Crystal & Space group & System & Method & Result \\
\hline
tetragonal AgGaSnS$_{4}$ & I$\bar{4}$ & temperature: 300 K & ML-r2SCAN+rVV10 & κ$_{lat}$ without phonon-isotope scattering 2.4 W/m-K \\
rhombohedral Ca$_{6}$Mg$_{5}$Zn$_{9}$O$_{20}$ & R3 & - & ML-DFT-r2SCAN & κ$_{L}$ (avg., isotopically pure, 300 K, r2SCAN-BTE) 4 W/m-K \\